Estimated by a model fitted to DFT

| compound | theory | remark | result |
|---|---|---|---|
| orthorhombic LaCrO3 (100) covered by cubic AlP (110) | ML-predicted r²SCAN+rVV10 | - | separation work 2.3 J m-2 |
| rhombohedral Bi2Te2Se (0001) covered by cubic Si (110) | ML-predicted r²SCAN+rVV10 | - | separation work 0.46 J m-2 |
| orthorhombic PtSi (011) covered by tetragonal FePt (101) | ML-predicted r²SCAN+rVV10 | - | separation work 2.92 J m-2 |
| tetragonal Sn (110) covered by hexagonal MnSb (10-11) | ML-predicted r²SCAN+rVV10 | - | separation work 1.48 J m-2 |
| rhombohedral LaAlO3 (0001) covered by cubic Rh (111) | ML-predicted r²SCAN+rVV10 | this method failed a lab check: work of separation | separation work 1.15 J m-2 |
| tetragonal SmSF (001) covered by orthorhombic CuSe2 (010) | ML-predicted r²SCAN+rVV10 | this method failed a lab check: work of separation | separation work 0.39 J m-2 |
| orthorhombic YAlO3 (001) covered by cubic Nb3Pt (110) | ML-predicted r²SCAN+rVV10 | this method failed a lab check: work of separation | separation work 2.25 J m-2 |
| Pm-3m YPd3(100) on P63/mmc BaAgP(10-10) | ML-predicted r²SCAN+rVV10 | this method failed a lab check: work of separation | separation work 1.87 J m-2 |
| hexagonal HfB2 (11-20) covered by cubic Co2MnGa (100) | ML-predicted r²SCAN+rVV10 | - | separation work 4.85 J m-2 |
| TaN (10-11) (P-62m) covered by cubic LaPt2 (110) | ML-predicted r²SCAN+rVV10 | - | separation work 2.81 J m-2 |
| tetragonal CaGeN2 (001) covered by cubic LuIr2 (100) | ML-predicted r²SCAN+rVV10 | this method failed a lab check: work of separation | separation work 3.18 J m-2 |
| Sr(001) on YF3(001) (β-YF3 structure) | ML-predicted r²SCAN+rVV10 | this method failed a lab check: a work of adhesion's change between two substrates | ideal work of separation (W_sep) 0.77 J m-2 |
| rhombohedral AlF3 (10-14) covered by tetragonal MgSb2O6 (001) | ML-predicted r²SCAN+rVV10 | - | separation work 1.52 J m-2 |
| rhombohedral RbPrSe2 (10-14) covered by rhombohedral RbTbSe2 (10-14) | ML-predicted r²SCAN+rVV10 | - | separation work 0.98 J m-2 |
| Ti (0001) on a Mg-terminated aluminium diboride-type MgB2 (0001) substrate | ML-predicted r²SCAN+rVV10 | this method has passed no lab check, and failed one on pairs that react | ideal work of separation (W_sep) 2.72 J m-2 |
| Fm-3m Cu(100) on I4/mmm Th2N2Te(101) | ML-predicted r²SCAN+rVV10 | this method failed a lab check: work of separation | separation work 1.22 J m-2 |
| orthorhombic Ag2O3 (010) covered by tetragonal Pd4Se (100) | ML-predicted r²SCAN+rVV10 | this method failed a lab check: work of separation | separation work 3.22 J m-2 |
| tetragonal BaNb4O6 (100) covered by orthorhombic IrSi (101) | ML-predicted r²SCAN+rVV10 | - | separation work 2.71 J m-2 |
| cubic GeTe (110) covered by cubic ZnAl2O4 (110) | ML-predicted r²SCAN+rVV10 | - | separation work 0.97 J m-2 |
| monoclinic ZnSiO3 (100) covered by cubic Na2Te (111) | ML-predicted r²SCAN+rVV10 | - | separation work 1.5 J m-2 |
| cubic ScPt (110) covered by hexagonal Co (10-11) | ML-predicted r²SCAN+rVV10 | - | separation work 3.27 J m-2 |
| orthorhombic InI (001) covered by tetragonal NbTe4 (110) | ML-predicted r²SCAN+rVV10 | this method failed a lab check: work of separation | separation work 0.25 J m-2 |
| rhombohedral KNdS2 (10-14) covered by cubic GeTe (110) | ML-predicted r²SCAN+rVV10 | - | separation work 0.45 J m-2 |
| hexagonal LaBr3 (10-10) covered by cubic K2Pt (111) | ML-predicted r²SCAN+rVV10 | - | separation work 0.35 J m-2 |